| Crystal | Symmetry | Theory | Vibrational free energy at 600 K [meV atom⁻¹] |
|---|---|---|---|
| hexagonal SrAs2O6 | P63/mcm | ML-r²SCAN | -18 |